# Neural-network predictions (not simulated directly)

Formula, Symmetry, Functional, Predicted band gap [eV]
TiMo2Te4Se2, R3m, ML-HSE06, 0.1
orthorhombic Lu3SbO7, "Cmcm, #63", ML-evGW0, 5.5
triclinic NbMn4Ir, "P1, #1", ML-HSE06, 0.0
triclinic Ba3HAu3Se2O12, "P-1, #2", ML-HSE06, 3.3
Rb2InAs2S6, P21/c, ML-HSE06, 2.5
CdZn4Se5, P3m1, ML-HSE06, 1.9
orthorhombic Sr6Po2Pb2Br6O9, "Fmm2, #42", ML-DD-r2SCANH with spin-orbit coupling, 3.1
rhombohedral LaY2Si9Ni4Au2, "R-3m, #166", ML-HSE06, 0.0
trigonal KPbInCl6, "P-31c, #163", ML-HSE06, 4.7
orthorhombic Yb2Ag3O6, "Amm2, #38", ML-HSE06, 0.0
Mg3B6C8, P21, ML-HSE06, 1.5
orthorhombic C12H8Br2CoN4, "Pnnm, #58", ML-HSE06, 3.1
monoclinic K2HfSe3, "P21/m, #11", ML-HSE06, 2.1
monoclinic Ga(HF2)F2, "P21/m, #11", ML-HSE06 with spin-orbit coupling, 8.3
monoclinic MnSc2S4, "C2/m, #12", ML-DD-RSH-CAM with spin-orbit coupling, 2.4
trigonal KAgCeF6, "P-3, #147", ML-HSE06, 2.5